ML-r2SCAN+rVV10 with HSE06 band edges predicts that CaO2(001) [I4/mmm] grown on NaScO2(10-14) [R-3m] has a barrier height for holes going from the film to the substrate of -0.15 eV.
ML-r2SCAN+rVV10 with HSE06 band edges gives Ga2O3(01-12) [R-3c] grown on Ca2SnO4(010) [Pbam] a barrier height for holes going from the film to the substrate of -0.29 eV.
ML-r2SCAN+rVV10 with HSE06 band edges gives KF(100) [Fm-3m] grown on BaAl2Te4(100) [P4/nbm] a barrier height for holes going from the film to the substrate of -2.86 eV.
ML-r2SCAN+rVV10 with HSE06 band edges predicts that Sr2ZnN2(001) [I4/mmm] grown on NiPS3(001) [C2/m] has a barrier height for holes going from the film to the substrate of 1.51 eV.
ML-r2SCAN+rVV10 with HSE06 band edges predicts that CaNb2O4(100) [Pbcm] grown on GaAs(111)A [F-43m], coincidence cell 2 has a barrier height for holes going from the film to the substrate of 0.45 eV.
ML-r2SCAN+rVV10 with HSE06 band edges predicts that RbErS2(10-11) [R-3m] grown on ZrO2(101) [P42/nmc] (remark: 4f levels left out) has a barrier height for holes going from the film to the substrate of 2.31 eV.
ML-r2SCAN+rVV10 with HSE06 band edges gives CsF(100) [Fm-3m] grown on K2Te(111) [Fm-3m] a barrier height for holes going from the film to the substrate of -3.74 eV.
ML-r2SCAN+rVV10 with HSE06 band edges gives SrO(100) [Fm-3m] grown on ZnO(11-20) [P63mc] a barrier height for holes going from the film to the substrate of -0.08 eV.
ML-r2SCAN+rVV10 with HSE06 band edges gives GeTe(110) [Fm-3m] grown on LaOF(100) [P4/nmm] a barrier height for holes going from the film to the substrate of 3.34 eV.
ML-r2SCAN+rVV10 with HSE06 band edges predicts that Sr2PdO3(101) [Immm] grown on NaYS2(0001) [R-3m] has a barrier height for holes going from the film to the substrate of 0.80 eV.
ML-r2SCAN+rVV10 with HSE06 band edges predicts that CsPbF3(100) [Pm-3m] grown on Si(100) [Fd-3m], coincidence cell 4 has a barrier height for holes going from the film to the substrate of -0.84 eV.
ML-r2SCAN+rVV10 with HSE06 band edges gives PrAlO3(10-14) [R-3c] grown on LaOS(201) [Cmce] (remark: 4f levels left out) a barrier height for holes going from the film to the substrate of -2.60 eV.
ML-r2SCAN+rVV10 with HSE06 band edges gives LiBr(110) [Fm-3m] grown on Si(110) [Fd-3m], coincidence cell 2 a barrier height for holes going from the film to the substrate of -3.16 eV.
ML-r2SCAN+rVV10 with HSE06 band edges gives YCuO2(10-10) [P63/mmc] grown on Sr3GaN3(0001) [P63/m] a barrier height for holes going from the film to the substrate of -0.49 eV.
ML-r2SCAN+rVV10 with HSE06 band edges gives LiF(100) [Fm-3m] grown on Sr4As2O(001) [I4/mmm] a barrier height for holes going from the film to the substrate of -6.18 eV.
ML-r2SCAN+rVV10 with HSE06 band edges gives ZnFe2O4(100) [Fd-3m] grown on BaTiO3(11-20) [R3m], coincidence cell 2 a barrier height for holes going from the film to the substrate of 0.61 eV.
ML-r2SCAN+rVV10 with HSE06 band edges predicts that TlInSe2(100) [I4/mcm] grown on GeTe(100) [Fm-3m] has a barrier height for holes going from the film to the substrate of -1.36 eV.
ML-r2SCAN+rVV10 with HSE06 band edges predicts that Pa-3 PtP2(100) on F-43m InSb(100) has a barrier height for holes going from the film to the substrate of -0.56 eV.
ML-r2SCAN+rVV10 with HSE06 band edges predicts that AlO2H(100) [Pnma] grown on BaO(100) [Fm-3m] has a barrier height for holes going from the film to the substrate of -2.72 eV.
ML-r2SCAN+rVV10 with HSE06 band edges gives InSe(0001) [P-6m2] grown on ZnGeN2(010) [Pna21] a barrier height for holes going from the film to the substrate of 0.96 eV.
ML-r2SCAN+rVV10 with HSE06 band edges gives InSe(0001) [R3m] grown on SrSe(100) [Fm-3m] a barrier height for holes going from the film to the substrate of -0.58 eV.
ML-r2SCAN+rVV10 with HSE06 band edges predicts that Li2Te(110) [Fm-3m] grown on Cu2O(110) [Pn-3m] has a barrier height for holes going from the film to the substrate of -0.14 eV.
ML-r2SCAN+rVV10 with HSE06 band edges predicts that Fm-3m KCl(100) on I-4 BPO4(100) has a barrier height for holes going from the film to the substrate of 4.71 eV.
ML-r2SCAN+rVV10 with HSE06 band edges gives La2Si2O7(001) [P21/c] grown on V2O5(001) [P21/m] a barrier height for holes going from the film to the substrate of 1.47 eV.
ML-r2SCAN+rVV10 with HSE06 band edges predicts that CsAgO(110) [I4/m] grown on Au2O3(010) [Fdd2], coincidence cell 2 has a barrier height for holes going from the film to the substrate of 0.20 eV.
ML-r2SCAN+rVV10 with HSE06 band edges gives AlN(11-20) [P63mc] grown on Si(110) [Fd-3m], coincidence cell 2 a barrier height for holes going from the film to the substrate of -2.89 eV.
ML-r2SCAN+rVV10 with HSE06 band edges predicts that TlI(010) [Cmcm] grown on MgTi2O5(110) [Cmcm] has a barrier height for holes going from the film to the substrate of 2.38 eV.
ML-r2SCAN+rVV10 with HSE06 band edges gives PbCl2(101) [Pnma] grown on BaSnO3(100) [Pm-3m], coincidence cell 2 a barrier height for holes going from the film to the substrate of 0.06 eV.
ML-r2SCAN+rVV10 with HSE06 band edges predicts that NdRhO3(100) [Pnma] grown on BaZrN2(001) [P4/nmm] (remark: 4f levels left out) has a barrier height for holes going from the film to the substrate of -0.89 eV.
ML-r2SCAN+rVV10 with HSE06 band edges gives P-3m1 BaMg2P2(10-11) on P21/c La2Si2O7(011) a barrier height for holes going from the film to the substrate of 3.20 eV.
ML-r2SCAN+rVV10 with HSE06 band edges gives P-6m2 GaSe(0001) on Fd-3m Ge(110), fit 2 a barrier height for holes going from the film to the substrate of -0.94 eV.
ML-r2SCAN+rVV10 with HSE06 band edges gives SrMoO4(001) [I41/a] grown on BaS(100) [Fm-3m] a barrier height for holes going from the film to the substrate of -2.67 eV.